The numbers that follow are not calculations or measurements: all are machine-learned estimates of what the specified method would give. Some random noise has been added.

Next is the Sc(0001)/TaN-ended TaN(0001) (ε-TaN structure) stack with Cl at a coverage of 1.29 ML between the layers (remark: not checked against measurements), where ML-estimated r2SCAN puts the interfacial work of separation at about 0.2 J/m2.
Next is a single Ru interstitial at the interface of Si(001) with an overlayer of Gd (hcp) (remark: an idealized interface), where ML-estimated r2SCAN puts the segregation energy at about -2.64 eV.
Q: What is the ML-estimated r2SCAN segregation energy (minimum dopant energy over interface sites minus its energy within the semiconductor) for one Li atom in an interstitial position at the SiGe(001) face beneath a layer of Os (remark: an idealized interface)? A: -1.4 eV.
Checked the ML-estimated r2SCAN best-site segregation energy for In on a host lattice site at the amorphous Hf0.6Mg0.4O1.6/Si(001) interface (remark: an idealized interface; a learned potential made the glass) and got 0.0 eV.
